ML-r²SCAN+U predicts that the (110) surface of Be3Ge2MoO3F12 [P4/n] has an ionization energy of 7.35 eV.
ML-r²SCAN+rVV10 predicts that the (0 2 3) face of SrBi₂Se₄ [Cmcm] has an ionization energy of 5.38 eV.
ML-r²SCAN predicts that the (0 1 1) face of Gd₃BiO₄Br₄ [Amm2] has an ionization energy of 6.71 eV.
ML-r²SCAN gives the (2 3 0) face of Mg₃Be₇H₂₀ [Pc] an ionization energy of 6.68 eV.
ML-r²SCAN+rVV10 gives the (1 0 0) face of CsPrCdS₃ [Cmcm] (remark: 4f levels left out) an ionization energy of 4.99 eV.
ML-r²SCAN predicts that the (202̄1) face of GaGeAsS [P6̄m2] has an ionization energy of 5.37 eV.
ML-r²SCAN predicts that the (112̄9) face of MgGaSiN₃ [P3] has an ionization energy of 5.11 eV.
ML-r²SCAN+U predicts that the (1 0 0) face of Y₂Mn₂O₅ [P4̄n2] has an ionization energy of 4.07 eV.
ML-r²SCAN+rVV10 gives the (100) surface of RbAuZrTe3 [P21/m] an ionization energy of 2.22 eV.
ML-r²SCAN predicts that the (1 1 0) face of BiSbReO₆ [P2₁/c] has an ionization energy of 4.67 eV.
ML-r²SCAN predicts that the (1 1 1) face of Hf₃MoN₆ [Ia3̄] has an ionization energy of 5.38 eV.
ML-r²SCAN gives the (1 0 0) face of PbCuO₃ [Pm3̄m] an ionization energy of 6.08 eV.
ML-r²SCAN+rVV10 gives the (0 0 1) face of Mg₅HgBr₁₂ [C2/m] an ionization energy of 7.30 eV.
ML-r²SCAN gives the (1 1 1) face of MgCa₂Si₃O₉ [P1̄] an ionization energy of 6.35 eV.
ML-r²SCAN gives the (112̄0) face of ZnH(OH) [P3m1] an ionization energy of 5.82 eV.
ML-r²SCAN predicts that the (1 0 0) face of SrCaY₂Si₃O₁₂ [P1̄] has an ionization energy of 6.60 eV.